# Output of a DFT surrogate for known or invented materials

[ML-DFT-r2SCAN] triclinic Dy4Bi2O9 (P1): strongest infrared line = 303 cm-1
[ML-DFT-r2SCAN] tetragonal HfNd2Ni4Sb4 (I-42m): strongest infrared line = 195 cm-1